Estimates, from a fitted model

# ML-estimated band gap E_g [eV]; ML-estimated Debye temperature [K]; ML-estimated relative permittivity; ML-estimated formation energy [eV per atom]
Sr3AsSe4I (P6_3mc, #186) is 2.1 200 12 -1.58
Ni0.4Co0.6H2C2N4 is 3.5 410 5.8 0.05
CsYbTe3O8 is 2.9 240 15 -1.86
AgAlMgS3 is 3.4 290 7.7 -1.18
GeF3 is 5.7 250 17 -2.40
SrS0.6Se0.4 is 3.9 290 10 -2.43
LiGaP2S6 is 3.1 250 10 -0.69
Zr3Al2Ga6Br3N11 is 3.1 420 14 -1.15
Cs0.95Lu7Rb0.05S11 (Cmce) is 2.0 240 13 -2.23
Sr0.098Ca0.882Mn0.992Mg0.022Fe0.006C2O6 is 4.7 500 8 -2.17
SrCr2(V2O7)2 is 1.8 430 10 -2.51
SiO1.96Te0.04 (P4_12_12, #92) is 6.8 500 4.3 -3.09
K3MoO4Cl is 4.6 240 6.0 -2.20
Li4Mn3F10 is 7.3 470 8 -3.07
K2I6AgIn is 2.0 110 9 -0.97
Cs2NaFeBr6 is 1.8 140 7.9 -1.56
Cu2TeI5.7Br0.3 is 1.5 130 9 -0.25
Na0.2K0.8Ag2PS4 is 2.9 220 9 -0.59
BaNa2SnO4 is 3.7 340 11 -2.22
Ge0.25Pb0.75Se is 0.34 170 180 -0.44
Br0.06Cl0.94Hg is 3.3 120 14 -0.68
BeSe0.9S0.1 (F-43m) is 3.8 460 7.5 -0.97
Sb2SO6 is 4.4 250 16 -1.50
Mg0.15Zn0.85WO4 is 3.8 380 15 -2.19